Approximate values from a learned model.

With ML-r2SCAN+rVV10, we obtain for Sr12H14NiN4O10 (P-1) a predicted electronic band gap of 1.90 eV.